Estimates for ideal, clean interfaces

| Formula | Theory | Remark | Ideal work of separation [J/m²] |
|---|---|---|---|
| IrO2(101) (P4_2/mnm)/BaCO3(100) (Pnma) | estimated r2SCAN+rVV10 | this method failed a lab check: work of separation | 1.2 |
| Fd-3m Si(110) on Pnma CaZrO3(100) | estimated r2SCAN+rVV10 | - | 1.9 |
| NbRh3(110) (Pm-3m)/Pd4S(100) (P-42_1c) | estimated r2SCAN+rVV10 | - | 4.4 |
| Fd-3m YNi2(111) on P6/mmm TaB2(10-11) | estimated r2SCAN+rVV10 | - | 3.3 |
| TaO2(100) (P4_2/mnm)/Ag3PS4(010) (Pmn2_1) | estimated r2SCAN+rVV10 | this method failed a lab check: work of separation | 0.5 |
| Im-3m Cs(100) on Fm-3m Cu(100) | estimated r2SCAN+rVV10 | - | 1 |
| RuSi(110) (P2_13)/Rb2O(110) (Fm-3m) | estimated r2SCAN+rVV10 | - | 2 |
| La(0001) (P6_3/mmc)/SrCO3(100) (Pnma) | estimated r2SCAN+rVV10 | this method failed a lab check: work of separation | 1 |
| NbTe4(110) (P4/mcc)/LiPd(10-10) (P-6m2) | estimated r2SCAN+rVV10 | - | 1.6 |
| PtCoO2(01-12) (R-3m)/AcH2(110) (Fm-3m) | estimated r2SCAN+rVV10 | - | 2.2 |
| Sr(001) coating on SnO2-terminated cubic perovskite-type BaSnO3(001) | estimated r2SCAN+rVV10 | this method failed a lab check: a work of adhesion's change between two substrates | 2.7 |
| LiZn(111) (Fd-3m)/Ag(110) (Fm-3m) | estimated r2SCAN+rVV10 | - | 1.8 |
| SrS(100) (Fm-3m)/CuCrO2(1-102) (R-3m) | estimated r2SCAN+rVV10 | - | 0.8 |
| Nd(0001) (P6_3/mmc)/MgPd(111) (Pm-3m) | estimated r2SCAN+rVV10 | - | 2.7 |
| Nb3Au(100) (Pm-3n)/Rh(100) (Fm-3m) | estimated r2SCAN+rVV10 | - | 5.6 |
| NbPd3(101) (I4/mmm)/Sr(10-11) (P6_3/mmc) | estimated r2SCAN+rVV10 | - | 2.7 |
| NdSF(001) (P4/nmm)/GaSe(0001) (P6_3/mmc) | estimated r2SCAN+rVV10 | - | 0.2 |
| MnTiO3(0001) (R-3)/SrCaGe(100) (Pnma) | estimated r2SCAN+rVV10 | - | 1.8 |
| Fm-3m Co(110) on F-43m InAs(110) | estimated r2SCAN+rVV10 | this method failed a lab check: work of separation | 2.4 |
| ZrSi(010) (Cmcm)/Pt3Si(10-1) (C2/m) | estimated r2SCAN+rVV10 | - | 3.4 |
| PdSi(101) (Pnma)/SrZn2P2(0001) (P-3m1) | estimated r2SCAN+rVV10 | this method failed a lab check: work of separation | 1.3 |
| Ti3AlC2(0001) (P6_3/mmc)/LuRh2(110) (Fd-3m) | estimated r2SCAN+rVV10 | - | 4.7 |
| ScRh3(110) (Pm-3m)/Cr5B3(101) (I4/mcm) | estimated r2SCAN+rVV10 | - | 5.5 |
| PdHg(110) (P4/mmm)/Y2BiO2(103) (I4/mmm) | estimated r2SCAN+rVV10 | - | 1.2 |
| Co2MnGe(110) (Fm-3m)/NaInSe2(10-14) (R-3m) | estimated r2SCAN+rVV10 | this method failed a lab check: work of separation | 1.2 |
| Im-3m V(110) on R-3m Bi2Te3(0001) | estimated r2SCAN+rVV10 | this method failed a lab check: work of separation | 2.1 |
| Zr3Te(110) (I-4)/Hf2Ge(211) (I4/mcm) | estimated r2SCAN+rVV10 | - | 3.6 |
| Fm-3m ErAs(100) on Immm Nb3B4(001) | estimated r2SCAN+rVV10 | - | 2.5 |
| Zr3Ge(100) (P4_2/n)/Cu6Sn5(001) (C2/c) | estimated r2SCAN+rVV10 | - | 3 |
| BaMoO4(001) (I4_1/a)/BaO(100) (Fm-3m) | estimated r2SCAN+rVV10 | - | 0.6 |
| Pnnm Pd2B(010) on Cmce KO(110) | estimated r2SCAN+rVV10 | this method failed a lab check: work of separation | 1.2 |
| Fm-3m YP(100) on Pm-3m LuMg(100) | estimated r2SCAN+rVV10 | - | 1.8 |